Machine-learning estimates, not calculations

estimated HSE gives a complex of a selenium-for-phosphorus substitution and a gallium-for-phosphorus substitution in zinc-blende InP (F-43m, cubic) a complex binding energy (Fermi energy at the conduction band edge, energy released on pairing) of 0.53 eV.

ML-HSE predicts that a complex of a nitrogen-for-oxygen substitution and a beryllium-for-aluminum substitution in θ-Al2O3 has a complex binding energy (Be_Al⁻ + N_O⁺ ⇌ (Be_Al-N_O)⁰, energy released on pairing) of 1.11 eV.

estimated HSE predicts that a complex of the nickel interstitial and a palladium-for-germanium substitution in zinc-blende Si0.5Ge0.5 (modeled as an ordered alloy) has a complex binding energy (neutral defects, energy released on pairing) of 0.56 eV.

ML-HSE predicts that a complex of interstitial oxygen and the copper interstitial in monoclinic ZrO2 has a complex binding energy (Cu_i²⁺ + O_i⁺ ⇌ (Cu_i-O_i)³⁺, energy released on pairing) of -0.05 eV.

ML-HSE predicts that a complex of the sodium interstitial and a carbon-for-zinc substitution in sphalerite ZnTe has a complex binding energy (neutral defects, energy released on pairing) of 1.07 eV.

estimated HSE predicts that a complex of a potassium-for-zirconium substitution and a carbon-for-oxygen substitution in ordered Hf0.5Zr0.5O2 (Pc, monoclinic) (modeled as an ordered alloy) has a complex binding energy (C_O⁰ + K_Zr³⁻ ⇌ (C_O-K_Zr)³⁻, energy released on pairing) of 0.86 eV.

estimated HSE gives C on O's site next to Cu on Zn's site in wurtzite ZnO (P63mc) a complex binding energy (C_O³⁺ + Cu_Zn⁰ ⇌ (C_O-Cu_Zn)³⁺, energy released on pairing) of 1.47 eV.

ML-HSE predicts that a complex of a silicon-for-oxygen substitution and a silicon-for-hafnium substitution in baddeleyite-type HfO2 has a complex binding energy (neutral defects, energy released on pairing) of 2.59 eV.

ML-predicted HSE predicts that In on Ge's site next to La on Ge's site in α-quartz GeO2 (P3121) has a complex binding energy (neutral defects, energy released on pairing) of 1.4 eV.

estimated HSE predicts that Bi on Ge's site next to N on Ge's site in diamond-cubic Ge (Fd-3m) has a complex binding energy (Fermi energy at the valence band edge, energy released on pairing) of 0.63 eV.

ML-estimated HSE gives Y on Be's site next to interstitial C in wurtzite BeO (P63mc) a complex binding energy (Y_Be⁺ + C_i⁰ ⇌ (Y_Be-C_i)⁺, energy released on pairing) of 0.86 eV.

ML-predicted HSE gives a complex of a lithium-for-aluminum substitution and a lanthanum-for-aluminum substitution in wurtzite AlN a complex binding energy (neutral defects, energy released on pairing) of 0.86 eV.

ML-predicted HSE predicts that a complex of a zinc-for-gallium substitution and an iron-for-gallium substitution in zinc-blende GaAs has a complex binding energy (Fe_Ga⁰ + Zn_Ga⁻ ⇌ (Fe_Ga-Zn_Ga)⁻, energy released on pairing) of 0.02 eV.

ML-estimated HSE gives a complex of a tin-for-silicon substitution and a boron-for-silicon substitution in 3C-SiC (F-43m, cubic) a complex binding energy (B_Si⁻ + Sn_Si⁰ ⇌ (B_Si-Sn_Si)⁻, energy released on pairing) of 0.14 eV.

ML-predicted HSE gives a complex of a strontium-for-copper substitution and a chlorine-for-oxygen substitution in Cu2O (Pn-3m, cubic) a complex binding energy (Cl_O⁺ + Sr_Cu⁺ ⇌ (Cl_O-Sr_Cu)²⁺, energy released on pairing) of -0.26 eV.

ML-estimated HSE predicts that Ga on C's site next to Mg on C's site in C (Fd-3m) has a complex binding energy (Fermi energy at the valence band edge, energy released on pairing) of 4.7 eV.